Output of a DFT surrogate

Q: What does ML-r2SCAN give for Se$_{0.93}$Ti$_{0.07}$ glass (remark: a learned potential made the glass)?
A: The static dielectric constant is 9.2.

Q: What does ML-r2SCAN give for Y$_{0.38}$Hf$_{0.28}$Al$_{0.23}$Ta$_{0.11}$O$_{1.75}$ glass (remark: a learned potential made the glass)?
A: The static dielectric constant is 17.2.

Q: What does ML-r2SCAN give for amorphous Si35Hf34Sn31 oxide (remark: a learned potential made the glass)?
A: The static dielectric constant is 10.9.

Task: estimate the ML-r2SCAN result for amorphous Ta51La26Si23 oxide (remark: a learned potential made the glass).
Answer: static dielectric constant 15.6

Task: estimate the ML-r2SCAN result for Al$_{0.4}$La$_{0.35}$Sr$_{0.25}$O$_{1.38}$ glass (remark: a learned potential made the glass).
Answer: static dielectric constant 15.6

Task: estimate the ML-r2SCAN result for La$_{0.87}$W$_{0.13}$O$_{1.69}$ glass (remark: a learned potential made the glass).
Answer: static dielectric constant 24.8

Q: What does ML-r2SCAN give for amorphous Zn42Si34Ni24 oxide (remark: a learned potential made the glass)?
A: The static dielectric constant is 8.8.

Q: What does ML-r2SCAN give for amorphous In58Al26Ti16 oxide (remark: a learned potential made the glass)?
A: The static dielectric constant is 15.7.

Task: estimate the ML-r2SCAN result for Ga$_{0.46}$Si$_{0.35}$Zn$_{0.19}$O$_{1.58}$ glass (remark: a learned potential made the glass).
Answer: static dielectric constant 8.3

Q: What does ML-r2SCAN give for Al$_{0.51}$Y$_{0.34}$Hf$_{0.15}$O$_{1.57}$ glass (remark: a learned potential made the glass)?
A: The static dielectric constant is 13.7.

Task: estimate the ML-r2SCAN result for silicon aluminum oxynitride glass (Al/(Si+Al) = 0.04, N/(N+O) = 0.4) (remark: a learned potential made the glass).
Answer: static dielectric constant 5.77

Q: What does ML-r2SCAN give for La$_{0.42}$Ca$_{0.3}$Nb$_{0.28}$O$_{1.63}$ glass (remark: a learned potential made the glass)?
A: The static dielectric constant is 20.7.

Task: estimate the ML-r2SCAN result for Si$_{0.38}$Hf$_{0.36}$Al$_{0.26}$O$_{1.87}$ glass (remark: a learned potential made the glass).
Answer: static dielectric constant 9.0

Q: What does ML-r2SCAN give for Te$_{0.57}$S$_{0.24}$Ta$_{0.19}$ glass (remark: a learned potential made the glass)?
A: The static dielectric constant is 24.1.

Task: estimate the ML-r2SCAN result for Ta$_{0.72}$Si$_{0.13}$Hf$_{0.11}$Zr$_{0.04}$O$_{2.36}$ glass (remark: a learned potential made the glass).
Answer: static dielectric constant 15.6

Q: What does ML-r2SCAN give for amorphous Hf29Ti27La25Al19 oxide (remark: a learned potential made the glass)?
A: The static dielectric constant is 20.3.

Task: estimate the ML-r2SCAN result for amorphous Co38Si26La26Al10 oxide (remark: a learned potential made the glass).
Answer: static dielectric constant 13.2

Q: What does ML-r2SCAN give for Te$_{0.54}$In$_{0.31}$Ca$_{0.15}$ glass (remark: a learned potential made the glass)?
A: The static dielectric constant is 19.2.

Task: estimate the ML-r2SCAN result for amorphous Hf77Mg23 oxide (remark: a learned potential made the glass).
Answer: static dielectric constant 17.9

Task: estimate the ML-r2SCAN result for amorphous tin gallium silicon oxide (Ga/(Sn+Ga+Si) = 0.11, Si/(Sn+Ga+Si) = 0.07) (remark: a learned potential made the glass).
Answer: static dielectric constant 13.7

Task: estimate the ML-r2SCAN result for Ge$_{0.63}$Te$_{0.21}$Se$_{0.11}$S$_{0.05}$ glass (remark: a learned potential made the glass).
Answer: static dielectric constant 25.6

Task: estimate the ML-r2SCAN result for amorphous W47Bi35Hf18 oxide (remark: a learned potential made the glass).
Answer: static dielectric constant 16.3

Q: What does ML-r2SCAN give for WInO$_x$ glass (W:In = 87:13) (remark: a learned potential made the glass)?
A: The static dielectric constant is 11.0.

Task: estimate the ML-r2SCAN result for Zr$_{0.4}$W$_{0.35}$Si$_{0.17}$Ba$_{0.08}$O$_{2.27}$ glass (remark: a learned potential made the glass).
Answer: static dielectric constant 12.1